Estimates, from a fitted model

# ML-estimated band-gap energy [eV]; ML-estimated Young's modulus E [gigapascals]
W₀.₉₂S₀.₀₈O₂ | 1.31 220
Ta6TePd3O20 | 2.00 178
AlB(AsO4)2 | 5.71 85
Ba₂Te₀.₉Mo₀.₁O | 2.36 48.9
Al₀.₇₁Ga₀.₂₉As | 2.18 107
Ca₀.₇₅Ba₀.₂₅F₂ | 10.87 90
Mg3As0.75P1.25 | 1.51 85
Zn₀.₃Cd₂.₇P₂ | 0.79 66
Bi₂.₉₄La₀.₀₆SiI₃ | 0.87 20.3
RbNbS₂O₇ | 3.77 42.8
CsBa₂V₃O₁₀ | 2.88 46.6
Sr₂TeO | 3.19 60
RbNbWS₆ | 1.68 29.4
CsBi₂S₄ | 1.28 34.9
Ba4Dy3S8Cl | 2.86 71
ZnSc₂S₃.₆₈Se₀.₃₂ | 2.01 88
Ba₂EuP₂ | 0.95 54
Fe2Te2N2O13 (P-1) | 2.62 70
Rb₁.₇Tl₀.₃CaTa₂Se₁₁ | 1.49 27.8
Ba₀.₈₃Zn₀.₁₇Se | 2.88 56
PbTe₀.₆Se₀.₂₉₇₅Au₀.₀₅₂₅S₀.₀₅ | 0.33 55
Ba₂Co₂Te₂O₁₁ | 2.05 109
RbY2SbS7 | 2.21 44.9
Ga₀.₀₈Sc₀.₉₂AgP₂Se₆ | 1.55 39.9
NbCl₂S | 1.34 44.3
Ta₇Cu₃N₁₉ (P6₃/m, No. 176) | 1.23 201
Al0.26In0.74As | 0.97 78
Cd₀.₈Cu₀.₂Cl₂ | 3.32 28.1
KTl0.84Cl2.91I0.09 | 2.64 16.6
KSbAs2S6 | 2.08 25.9
Hg₃Na₂O₈Si₂ | 3.32 73
Y₁.₉Dy₀.₁O₃ | 5.69 176